README: all listed values are machine-learned estimates of what the stated method would give and should not be cited as calculations or measurements. Some random noise has been added.

For the P-on-Si substitution at the buried interface of LaC₂-covered Si (001) (remark: an idealized interface), estimated DFT (r2SCAN) gives the segregation energy (minimum dopant energy over interface sites minus its energy within the semiconductor) as -1.42 eV.
Result for S on N's site next to interstitial Cr in wurtzite GaN (P63mc), estimated hybrid DFT (HSE06) level, E$_{bind}$ (positive = bound) for neutral defects: 0.81 eV.
For reference, the estimated hybrid DFT (HSE06) binding energy (positive if they attract) (between neutral defects) for Ba on Ti's site next to interstitial Au in tetragonal SrTiO3 (I4/mcm) is 1.7 eV.
In the case of an interface holding 2.4e14 atoms/cm² of C between CuAu (101) and TiSi₂ (010) (C49 type) (remark: not checked against measurements), the work of separation after relaxation from estimated DFT (r2SCAN) is about 1.9 J m⁻².
Result for O on P's site next to interstitial Hf in zinc-blende InP (F-43m), estimated hybrid DFT (HSE06) level, binding energy (neutral pair from neutral constituents, isolated defects minus complex): about 1.4 eV.
The energy of segregation (dopant at the optimal interface site minus dopant in the semiconductor) for Al substituting for Si at the interface between K and Si (001) (remark: an idealized interface), according to estimated DFT (r2SCAN), is -1.02 eV.
According to estimated hybrid DFT (HSE06), the complex binding energy (neutral defects, energy released on pairing) for a W-for-Al substitution adjacent to Au in an interstitial position in θ-aluminium oxide (C2/m) equals 1.0 eV.
Result for a single N interstitial attached to a dopant-vacancy complex of composition As3V in diamond-cubic germanium (Fd-3m, No. 227), estimated hybrid DFT (HSE06) level, neutral-interstitial binding energy: 1.23 eV.
For the relaxed work of adhesion of Co (0001) on Ta-terminated TaN (101̄1) (tungsten carbide type) with C at 2.5 atoms per nm² where the two meet (remark: not checked against measurements), estimated DFT (r2SCAN) yields 4.71 J m⁻².
